Estimates only: a machine-learned model predicted what each named method would give, and no value below is a calculation or measurement. Some random noise has been added.

Applied to one Ru atom in an interstitial position where Pt₂Si (ThH2 type) meets SiGe (110) (remark: an idealized interface), ML-r2SCAN meta-GGA gives the segregation energy as -2.52 eV.
For a single Zr interstitial at the SiGe (110) face beneath a layer of NiSi₂ (fluorite type) (remark: an idealized interface), ML-r2SCAN meta-GGA gives the segregation energy as -2.6 eV.
The ML-r2SCAN meta-GGA functional places the bulk-to-interface transfer energy (dopant energy at the best interface site minus that in the semiconductor) for Ga occupying one Ge site at the interface that Ge (110) forms with ZrC (rock salt) (remark: an idealized interface) at -0.63 eV.
With exchange and correlation described by ML-r2SCAN meta-GGA, the interfacial segregation energy for the K/Si (111) interface with substitutional C on the Si site (remark: an idealized interface) is -0.6 eV.
With the ML-r2SCAN meta-GGA functional, the segregation energy (final minus initial energy as the dopant leaves the semiconductor interior for the best interface site) for a single Zr interstitial at the boundary between Si (001) and a film of Y₅Sn₃ (relaxed from COD 1527516) (remark: an idealized interface) works out to about -2.0 eV.
For the bulk-to-interface segregation energy for the Ca₅Ge₃/Si (110) heterointerface hosting substitutional In on the Si site (remark: an idealized interface), the ML-r2SCAN meta-GGA value is -1.8 eV.
Here the bulk-to-interface segregation energy for C on the Si sublattice sitting between the TaSn₂ film and the Si (001) surface (remark: an idealized interface) is given by ML-r2SCAN meta-GGA as -0.3 eV.
The ML-r2SCAN meta-GGA data give the segregation energy (minimum dopant energy over interface sites minus its energy within the semiconductor) for an extra Mn atom between lattice sites at the junction of Zr₅Ge₃ and SiGe (001) (remark: an idealized interface) as about -2.7 eV.
Property: energy of segregation (dopant at the optimal interface site minus dopant in the semiconductor); system: the Nb_i defect at the interface between LaRh₃ and Si (111) (remark: an idealized interface); ML-r2SCAN meta-GGA value: -2.29 eV.
What does ML-r2SCAN meta-GGA give for the bulk-to-interface segregation energy of the AgZn (relaxed from COD 9008800)/Si (111) heterointerface hosting P on a host lattice site (remark: an idealized interface)? about -1.0 eV.
In the case of the Mg-on-Si substitution at the YPb₂ (relaxed from COD 1523371)/Si (001) interface (remark: an idealized interface), the segregation energy (best interface site versus semiconductor bulk, negative values favour pile-up) from ML-r2SCAN meta-GGA is about -1.9 eV.
For the segregation energy (negative when the best interface site is more stable than a site inside the semiconductor) of the Bi_Si substitutional defect at the interface that Si (110) forms with Er (hcp) (remark: an idealized interface), ML-r2SCAN meta-GGA yields -2.9 eV.
ML-r2SCAN meta-GGA segregation energy per atom (most stable interface position minus a position inside the semiconductor) for Nb at an interstitial site at the interface between Sc (hcp) and Ge (111) (remark: an idealized interface): -3.6 eV.
The ML-r2SCAN meta-GGA value of the interface segregation energy (referenced to the dopant inside the semiconductor, negative if the best interface site attracts it) for Al at an interstitial site placed at the Pt (fcc)-on-Si (111) interface (remark: an idealized interface) is about -3.2 eV.
